This document contains no calculations or measurements, only machine-learned estimates of what each named method would give. Some random noise has been added.

When SiGe (F-43m) with the Hf interstitial sitting right next to an extra Ru atom between lattice sites is treated with ML-estimated HSE06, the binding energy (cost of moving the two defects far apart, all species neutral) is 1.5 eV.
Entry for the complex formed when an interstitial Fe atom joins the vacancy-dopant cluster C3V in Si (Fd-3m): ML-estimated HSE06 attachment energy (one extra neutral interstitial joining a neutral cluster, positive if bound) = 2.4 eV.
We report the ML-estimated HSE06 binding energy for the 1NN complex of an interstitial Sc atom with the Mn-on-Si substitution in Si (Fd-3m) (remark: all defects neutral) as 2.3 eV.
According to ML-estimated r2SCAN, the interfacial dopant segregation energy for one C atom in place of a host Ge atom placed at the PtAl2 (relaxed from COD 9009032)-on-Ge(001) interface (remark: an idealized interface) equals about -0.05 eV.
Note on a single Mg atom replacing Si at the boundary between Si(001) and a film of Zr2Cu (remark: an idealized interface): dopant segregation energy with ML-estimated r2SCAN is -3.6 eV.
The ML-estimated r2SCAN result for the work of separation of the Ta(110)/scheelite-type LiYF4(101) boundary decorated with B at an areal density of 13.1 nm^-2 (remark: not checked against measurements) is 0.32 J/m2.
In the case of Sr on the Zr sublattice directly beside the V_O defect in HfZrO4, the pair binding strength (energy by which the neutral pair lies below its separate neutral constituents) from ML-estimated HSE06 is 6.42 eV.
The energy of segregation (dopant at the optimal interface site minus dopant in the semiconductor) for the Ti2N (relaxed from COD 1100031)/Ge(111) interface with substitutional Mg (remark: an idealized interface), according to ML-estimated r2SCAN, is about -1.3 eV.
With exchange and correlation described by ML-estimated HSE06, the neutral complex binding energy for the nearest-neighbour pair of a single S interstitial and Mo on the Ti sublattice in anatase TiO2 is 0.7 eV.
At the ML-estimated r2SCAN level, the work of adhesion (energy per area to part the interface into relaxed surfaces, leaving the impurity where the energy is lower) for NiAl(110) in contact with B-ended aluminium diboride-type ZrB2(0001) across an interface containing N at an areal density of 9.2 nm^-2 (remark: not checked against measurements) is 1.31 J/m².
[ML-estimated HSE06] The neutral-pair binding energy (positive when the pair is more stable than its separate neutral parts) for the nearest-neighbour pair of interstitial F and Ag occupying one Ge site in SiGe, ordered as zinc blende (the real alloy is random) is 1.0 eV.
We report the ML-estimated r2SCAN work of adhesion (energy per area to part the interface into relaxed surfaces, leaving the impurity where the energy is lower) for an interface holding H at a coverage of 0.59 ML between Ti(0001) and Ti-ended Ti5Si3(10-11) (Mn5Si3 structure) (remark: not checked against measurements) as about 3.3 J/m².
ML-estimated HSE06 puts the binding energy (drop in energy from two distant neutral defects to one neutral pair) for As occupying one O site as a nearest neighbour of interstitial W in La2O3 (P-3m1) at 3.9 eV.
If ML-estimated HSE06 is used for the nearest-neighbour pair of Bi occupying one O site and a single Ni interstitial in Ga2O3, the resulting neutral-state binding energy is 1.7 eV.
